# Predictions of a model fitted to DFT (not simulated directly)

Formula; Space group; Theory; Formation energy [eV per atom]
MgZrV2Ge2; I4mm; ML-r2SCAN; -0.49
Sr₃TaPt₁₂O₃₂; C2/m; ML-r2SCAN+U; -1.19
CsCl-type thallium(I) chloride; -; ML-r2SCAN+rVV10; -1.17
Cs2Zr3Pd9As7; P-62m; ML-r2SCAN; -0.73